# A fitted model's guesses for known or invented materials

| compound | space group | functional | smallest intraband plasma frequency [eV] |
|---|---|---|---|
| Ag19Te2 | P-4m2 | ML-r2SCAN+rVV10 | 3.47 |
| LaIn9Al4 | I4/mcm, tetragonal | ML-r²SCAN | 4.43 |
| La2IrSn2 | C2/m, monoclinic | ML-r²SCAN | 1.86 |
| Zn9In3Mg2 | Immm, orthorhombic | ML-r²SCAN | 6.80 |
| Zr2Ta3Fe | P63/mmc | ML-r²SCAN | 2.48 |
| Mg15AuIn4 | P4/mmm, tetragonal | ML-r²SCAN | 6.14 |
| Ba3Rh2Au2Si4 | Immm | ML-r²SCAN | 1.87 |
| La24Cu3GeP2Se18 | P3m1 | ML-r2SCAN+rVV10 | 1.69 |
| Er2AgAl3 | R-3m, rhombohedral | ML-r²SCAN | 4.46 |
| CaYScFe5Rh2 | P-4m2, tetragonal | ML-r²SCAN | 2.85 |
| Cu4ScTe4 | I-42m, tetragonal | ML-r²SCAN | 2.43 |
| Mn4AgGe4Au7 | P63/m, hexagonal | ML-r²SCAN | 3.65 |